Neural-network predictions (not calculations).

ML-BEEF-vdW, on RPBE's structures run on GaAg (Pnma), (101) surface finished: OOH adsorption energy (BEEF-vdW) = 3.3 eV
ML-RPBE run on tetragonal Y2Cu2Au (P4/mbm, no. 127), (211) surface plane finished: OH adsorption energy using the revised PBE functional of Hammer, Hansen and Nørskov = -1.9 eV
an ML model of the study of adsorption in HSE06+D4 (starting from r²SCAN's structures) run on tetragonal SrAu2Ga2 (P4/nmm, no. 129), (001) surface plane finished: E_ads(H) from HSE06+D4 = -0.2 eV
ML-RPBE run on rhombohedral Ba2Sr4Ir3O12 (R3m, no. 160), (10-17) surface plane finished: RPBE ΔE_ads(*N) = 0.9 eV
an ML model of the study of adsorption in HSE06+D4 (starting from r²SCAN's structures) run on VTc6Ge (P4/mmm), (001) surface finished: E_ads of CO (HSE06+D4) = -2.3 eV
ML-RPBE run on BeB2 (P-3m1), (0001) surface finished: CH3 adsorption energy using the revised PBE functional of Hammer, Hansen and Nørskov = 0.6 eV
ML-r²SCAN run on monoclinic Sc2Ti4Al3N3 (C2/c, no. 15), (11-1) surface plane finished: S adsorption energy (r2SCAN) = -3.4 eV
ML-r²SCAN run on monoclinic BaLaAu4 (C2, no. 5), (10-1) surface plane finished: O adsorption energy (r2SCAN) = -1.5 eV
ML-RPBE run on monoclinic Fe2Pd8Si (C2/m, no. 12), (100) surface plane finished: RPBE ΔE_ads(*N) = 0.7 eV
ML-RPBE run on MnCoB2 (P4/mmm), (102) surface finished: RPBE ΔE_ads(*S) = -1.4 eV
an ML model of the study of adsorption in HSE06 (starting from r²SCAN's structures) run on Ba5PdAu (C2/c), (001) surface finished: hydrogen adsorption energy calculated with the HSE06 hybrid functional = -0.6 eV
an ML model of the study of adsorption in HSE06+D4 (starting from r²SCAN+rVV10's structures) run on Cr3Au2N2 (I4/mmm), (001) surface finished: E_ads(H) from HSE06+D4 = 0.0 eV